Estimates, from a fitted model

Columns: ML-estimated band gap energy [eV]; ML-estimated static dielectric constant
Cs0.99Rb0.01OH: 4.92, 8.9
Zn3Se2Te: 2.30, 9.5
TiTlCu3Te4 (P-43m): 1.04, 12.6
La0.3Y0.7H3: 2.32, 19.6
K3GaBr6: 3.87, 6.3
GeI: 1.59, 14.4
Cd3SiSb2Se8: 1.65, 28.4
In0.38Ga0.62N: 2.09, 11.0
Li2.67Fe0.33O: 2.71, 8.7
Sb2Te2.09Se0.91: 0.30, 159
Ga2FeS3.84Se0.16 (Fd-3m): 1.75, 10.7
Sr3Bi1.06N0.485B0.485O0.05: 0.64, 22.1
Rb2PtBr6: 1.81, 6.5
O0.9Sb0.1: 3.07, 5.5
MnPbTa2O9: 2.08, 32.2
Sn0.11TePb0.89: 0.20, 434
BaNd2Se4: 2.16, 16.0
Sr4LiIn5Se12: 2.24, 13.2
K3Al3Sn7Se20: 2.00, 12.4
KCa1.9Sr0.1Nb3O10: 3.50, 48.7
CeGeN2Cl: 2.65, 13.2
Cs2Sn3(AsS5)2: 2.38, 15.1
RbGaO2: 4.88, 8.6
Rb2ZnGe3S8: 3.23, 7.9
Sr4P2(Se2O7)3: 4.77, 9.0
Cs2Se: 3.26, 7.3
Zn3Te2MoO10: 3.95, 11.4
Cs5CoSnCl11: 2.95, 5.9
BaNdCuTe3: 1.31, 15.1
As2W3O14: 3.47, 18.2
ZrCd2Se2S2: 1.69, 21.6
KBi3Se5: 0.48, 72